ML estimates for materials that may not exist (not simulated directly):

* Zr<sub>0.9</sub>Sc<sub>0.1</sub>O<sub>1.95</sub> glass: ML-r2SCAN+rVV10 (remark: a learned potential made the glass) material density 5.39 g/cm³
* glassy Co<sub>0.56</sub>Fe<sub>0.13</sub>B<sub>0.31</sub>: ML-r2SCAN meta-GGA (remark: a learned potential made the glass) material density 7.87 g/cm³
* amorphous Ti59Co31Ta10 oxide: ML-r2SCAN+rVV10 (remark: a learned potential made the glass) material density 4.90 g/cm³
* In<sub>0.82</sub>Sr<sub>0.1</sub>K<sub>0.08</sub>O<sub>1.37</sub> glass: ML-r2SCAN+rVV10 (remark: a learned potential made the glass) material density 6.35 g/cm³
* amorphous B45Si38Ge17 oxide: ML-r2SCAN+rVV10 (remark: a learned potential made the glass) material density 2.33 g/cm³
* amorphous Sb47Ga36Zn17 oxide: ML-r2SCAN+rVV10 (remark: a learned potential made the glass) material density 5.78 g/cm³
* glassy Co<sub>0.63</sub>Nb<sub>0.18</sub>B<sub>0.19</sub>: ML-r2SCAN meta-GGA (remark: a learned potential made the glass) material density 8.46 g/cm³
* Ni<sub>0.42</sub>B<sub>0.29</sub>Te<sub>0.29</sub> glass: ML-r2SCAN meta-GGA (remark: a learned potential made the glass) material density 6.42 g/cm³
* glassy Fe<sub>0.54</sub>In<sub>0.4</sub>Si<sub>0.06</sub>: ML-r2SCAN meta-GGA (remark: a learned potential made the glass) material density 7.63 g/cm³
* glassy Ta<sub>0.6</sub>Zr<sub>0.26</sub>B<sub>0.14</sub>: ML-r2SCAN meta-GGA (remark: a learned potential made the glass) material density 12.41 g/cm³
* Hf<sub>0.3</sub>La<sub>0.25</sub>Si<sub>0.23</sub>Al<sub>0.22</sub>O<sub>1.765</sub> glass: ML-r2SCAN+rVV10 (remark: a learned potential made the glass) material density 5.80 g/cm³
* Hf<sub>0.16</sub>Cu<sub>0.15</sub>Ge<sub>0.69</sub> glass: ML-r2SCAN meta-GGA (remark: a learned potential made the glass) material density 7.85 g/cm³
* Ba<sub>0.54</sub>Hf<sub>0.32</sub>Si<sub>0.14</sub>O<sub>1.46</sub> glass: ML-r2SCAN+rVV10 (remark: a learned potential made the glass) material density 6.11 g/cm³
* glassy W<sub>0.7</sub>Fe<sub>0.13</sub>Al<sub>0.12</sub>Cu<sub>0.05</sub>: ML-r2SCAN meta-GGA (remark: a learned potential made the glass) material density 15.55 g/cm³
* amorphous Ti73Co27 oxide: ML-r2SCAN+rVV10 (remark: a learned potential made the glass) material density 4.24 g/cm³
* Ta<sub>0.94</sub>La<sub>0.06</sub>O<sub>2.44</sub> glass: ML-r2SCAN+rVV10 (remark: a learned potential made the glass) material density 7.45 g/cm³
* amorphous Fe58Ca42 oxynitride with 40% N: ML-r2SCAN+rVV10 (remark: a learned potential made the glass) material density 4.12 g/cm³
* amorphous Zn52In36Ga12 oxide: ML-r2SCAN+rVV10 (remark: a learned potential made the glass) material density 6.09 g/cm³
* Ta<sub>0.41</sub>Ti<sub>0.37</sub>Al<sub>0.22</sub>O<sub>2.095</sub> glass: ML-r2SCAN+rVV10 (remark: a learned potential made the glass) material density 5.67 g/cm³
* amorphous Si51Ga39Sr10 oxide: ML-r2SCAN+rVV10 (remark: a learned potential made the glass) material density 3.38 g/cm³
* glassy Co<sub>0.79</sub>Ca<sub>0.08</sub>P<sub>0.13</sub>: ML-r2SCAN meta-GGA (remark: a learned potential made the glass) material density 7.21 g/cm³
* Si<sub>0.59</sub>La<sub>0.27</sub>Al<sub>0.14</sub>O<sub>1.795</sub> glass: ML-r2SCAN+rVV10 (remark: a learned potential made the glass) material density 3.68 g/cm³
* Zn<sub>0.4</sub>P<sub>0.37</sub>Se<sub>0.23</sub> glass: ML-r2SCAN+rVV10 (remark: a learned potential made the glass) material density 4.26 g/cm³
* glassy Fe<sub>0.72</sub>Al<sub>0.15</sub>Sb<sub>0.13</sub>: ML-r2SCAN meta-GGA (remark: a learned potential made the glass) material density 7.02 g/cm³